Estimated by a model fitted to DFT

At the estimated r2SCAN+rVV10 level, Na(110) on top of wolframite-structured InTaO$_{4}$(010) (remark: this method failed a lab check: a work of adhesion's change between two substrates) shows a work of separation of 1.58 J/m². At the estimated r2SCAN+rVV10 level, an Im$\bar{3}$m W(110)/Fm$\bar{3}$m PmPo(100) stack shows a work of separation of 2.33 J/m².